Estimated by a model fitted to DFT

Within ML-predicted HSE06, the nearest-neighbour pair of an extra N atom between lattice sites and one Ge atom in place of a host Al atom in zinc-blende AlAs is found to have a binding energy (attraction positive) for Ge_Al(+1) + N_i(-1) → Ge_Al–N_i(0) of 0.66 eV.

Within ML-predicted HSE06, a single H interstitial as a nearest neighbour of a single Cl atom replacing As in cubic BAs is found to have an energy lowering upon pairing, Cl_As(+1) + H_i(-1) → Cl_As–H_i(0) of 1.71 eV.